Estimated by a model fitted to DFT

We ran ML-predicted HSE06 on a single B atom replacing Ca as a nearest neighbour of Cl on the F sublattice in CaF2 [Fm-3m] and found that its energy lowering upon pairing, B_Ca(+1) + Cl_F(+2) → B_Ca–Cl_F(+3) is 0.91 eV.

When a nearest-neighbor pair of a Li_i interstitial and Si on the Ga site in wurtzite GaN is calculated with surrogate HSE06, the binding energy of the neutral pair is -0.5 eV.

When Cl on the S site beside Al on the Mo site in bulk 2H-MoS2 is calculated with surrogate HSE06, the pair binding energy (Al_Mo(-1) + Cl_S(+1) → Al_Mo–Cl_S(0)) is 1.02 eV.

When the nearest-neighbour pair of the Al-on-Zr substitution and the Ba-on-Zr substitution in ZrSiO4 [I41/amd] is calculated with estimated HSE06, the binding energy (positive if they attract) (Fermi level at mid-gap) is -0.06 eV.

When substitutional F on the Si site in the first coordination shell of In at a site normally held by C in 4H-SiC [P63mc] is calculated with ML-predicted HSE06, the stabilization energy of the pair in F_Si(+1) + In_C(0) → F_Si–In_C(+1) is 3.3 eV.

We ran ML-predicted HSE06 on a complex of Fe substituting for Zn and the La_Zn substitutional defect at nearest-neighbour separation in zinc-blende ZnSe and found that its binding energy (positive if they attract) (Fe_Zn(0) + La_Zn(+1) → Fe_Zn–La_Zn(+1)) is 0.17 eV.

When the first-neighbour pair formed by C on the P sublattice and one O atom in place of a host P atom in zinc-blende GaP is calculated with estimated HSE06, the binding energy at E_F = mid-gap is 0.5 eV.

When B substituting for C in the first coordination shell of one Si atom in place of a host C atom in diamond (C) is calculated with ML-HSE06, the pair binding energy (B_C(-1) + Si_C(0) → B_C–Si_C(-1)) is -1.37 eV.

We ran surrogate HSE06 on a vacant oxygen site beside an Ag_Hf substitution in monoclinic HfO2 and found that its defect-pair binding energy for Ag_Hf(-3) + v_O(+2) → Ag_Hf–v_O(-1) is 2.68 eV.

We ran surrogate HSE06 on a Mg atom occupying a Ga site next to a Sr atom occupying a Zn site in crystalline InGaZnO4, with Ga and Zn ordered in rows and found that its pair binding energy at total charge -1 is 0.01 eV.

When a complex of Y in place of one Ga atom and interstitial Fe in β-Ga2O3 is calculated with ML-estimated HSE06, the energy lowering upon pairing, Y_Ga(0) + Fe_i(+2) → Y_Ga–Fe_i(+2) is 0.07 eV.

We ran ML-predicted HSE06 on one Si atom in place of a host O atom and one C atom in place of a host O atom on neighbouring sites in hexagonal GeO2 and found that its E_B (neutral) is 3.02 eV.

We ran ML-predicted HSE06 on the nearest-neighbour pair of Nb at a site normally held by Hf and the La_Si substitutional defect in hafnon (HfSiO4) and found that its fixed-charge binding energy (q = -3) is -0.08 eV.

We ran ML-predicted HSE06 on interstitial Cl next to interstitial F in ceria (CeO2) [Fm-3m] and found that its binding energy of the -1 complex is 0.52 eV.

We ran surrogate HSE06 on the first-neighbour pair formed by an interstitial Be atom and one S atom in place of a host Ge atom in germanium and found that its E_B (neutral) is 1.43 eV.

We ran surrogate HSE06 hybrid DFT on an O interstitial paired with a vanadium interstitial in Si and found that its binding energy Eb (n-type limit, EF = Ec, energy released on pairing) is 0.66 eV.

We ran surrogate HSE06 on a single P vacancy immediately neighbouring a single Na interstitial in zinc-blende InP and found that its fixed-charge binding energy for v_P(-1) + Na_i(+1) → v_P–Na_i(0) is 0.66 eV.

We ran ML-HSE06 on the nearest-neighbour configuration of La substituting for Sr and the Fe-on-Sr substitution in tetragonal SrTiO3 and found that its reaction energy gain for Fe_Sr(+1) + La_Sr(+1) → Fe_Sr–La_Sr(+2) is -0.09 eV.

When Ca substituting for Si paired with Fe at a Si site in Si2N2O [Cmc21] is calculated with ML-estimated HSE06, the binding energy (positive if they attract) (Fermi level at mid-gap) is -1.07 eV.

We ran ML-HSE06 on the nearest-neighbour configuration of a single Nb atom replacing W and Nb occupying one W site in 2H-WS2 [P63/mmc] and found that its binding energy (positive if they attract) (between neutral defects) is -0.63 eV.

When Mg at a site normally held by Al immediately neighbouring one Ta atom in place of a host Al atom in α-Al2O3 [R-3c] is calculated with ML-HSE06, the complex binding energy for total charge 0 is 0.59 eV.

When a vacancy left by a missing Si atom paired with one As atom in place of a host Si atom at nearest-neighbour distance in β-Si3N4 is calculated with ML-predicted HSE06, the reaction energy gain for As_Si(+1) + v_Si(-2) → As_Si–v_Si(-1) is 1.83 eV.

When the 1NN complex of the Mg_Zn substitutional defect with Mg on the Zn sublattice in zinc-blende ZnS is calculated with estimated HSE06, the binding energy of the neutral pair is 0.04 eV.

When a complex of K on the Al site and a Na_Al substitution in rhombohedral LaAlO3 is calculated with surrogate HSE06, the binding energy in the neutral charge state is 1.24 eV.